Surrogate-model predictions

Formula	Functional	Remark	Interfacial work of separation [J m-2]
Pt₃Ge₂(101)/K₂O(111)	ML-estimated r2SCAN+rVV10	this method failed a lab check: work of separation	0.97
Ta(110)/MoSi₂(110) interface	ML-estimated r2SCAN+rVV10	this method has passed no lab check, and failed one on pairs that react	4.73
NiSb₂(010)/TaSi₂(10-10)	ML-estimated r2SCAN+rVV10	-	2.28
Ti₂InN(0001)/SrAg₅(0001)	ML-estimated r2SCAN+rVV10	-	3.05
TeO₂(100)/NaInSe₂(10-11)	ML-estimated r2SCAN+rVV10	-	0.66
Cs₂ZrCl₆(110)/SrZrN₂(10-14)	ML-estimated r2SCAN+rVV10	-	0.25
ThRh₃(100)/TlBr(110)	ML-estimated r2SCAN+rVV10	this method failed a lab check: work of separation	1.67
Tl(0001)/Ni₂Si(210) interface	ML-estimated r2SCAN+rVV10	this method has passed no lab check, and failed one on pairs that react	1.64
Ti₈C₅(0001)/CsH(100)	ML-estimated r2SCAN+rVV10	this method failed a lab check: work of separation	1.41
Cu₃Ge(100)/Cs₂GeF₆(111)	ML-estimated r2SCAN+rVV10	this method failed a lab check: work of separation	0.25
AgScSe₂(10-12)/GeSe(100)	ML-estimated r2SCAN+rVV10	-	0.45
Pm-3n Mo3Si(100) on P213 PtAl(111)	ML-estimated r2SCAN+rVV10	-	4.16